The (001) facet of tetragonal Ca₂TcO₄ (I4/mmm, #139) was studied in ML-r2SCAN, where its VBM depth below vacuum equals 3.14 eV. Tl2YAcSe4 (P2/m) was studied in ML-r²SCAN+rVV10, where its effective mass of holes equals 0.34 m₀. Pb on the Sc site (Pb(Sc)) in monoclinic PbSc₂O₄ (P2₁/m, #11) was studied in ML-HSE06 (remark: further charges may be stable), where its charge-state transition level (0/-1) referenced to the VBM equals 1.03 eV. Within ML-r2SCAN, LiTeOF3 (P21) is found to have a CBM effective mass of 2.41 m₀. monoclinic Sr₃Nb₄O₁₂Cl₂ (C2/c, #15) was studied in ML-r2SCAN, where its bulk modulus B0 equals 87 GPa. tetragonal BaTiO₃(100) on AgCuS(010) was studied in ML-r²SCAN+rVV10 (remark: this method failed a lab check), where its work of separation (WoS) equals 0.53 J/m^2. Within ML-r2SCAN, triclinic Sr₃CdGe₂Pd₆F₂₄ (P1, #1) is found to have a bulk modulus B0 of 43.8 GPa. Ba3Ti on amorphous HfSiO4 was studied in ML-r2SCAN (remark: a learned potential made the glass), where its work of separation W_sep without relaxation equals 2.69 J/m^2. tetragonal ScPd₄Ag₃ (I4/mmm, #139) was studied in ML-r2SCAN, where its bulk modulus B0 equals 138 GPa. Within ML-PBE0, substitutional Zr on the La site (Zr(La)) in rhombohedral LaAlO₃ (R3̄c, #167) (remark: further charges may be stable) is found to have a charge-state transition level (+1/0) referenced to the VBM of 4.81 eV. a-Si₀.₃₈Y₀.₃₄Ti₀.₂₈O₁.₈₃ was studied in an ML model of a learned potential, where its density equals 3.85 g cm⁻³. a-Si₀.₅₄Ta₀.₂₉Hf₀.₁₇O₂.₁₄₅ was studied in ML-r²SCAN+rVV10 (remark: a learned potential made the glass), where its energy of formation equals -3.08 eV per atom.